Surrogate-model predictions

Task: estimate the ML-r2SCAN+rVV10 result for CoAl(110) on KTaO3(110) (cubic perovskite structure) (remark: this method failed a lab check: a work of adhesion's change between two substrates).
Answer: work of separation 1.08 J/m^2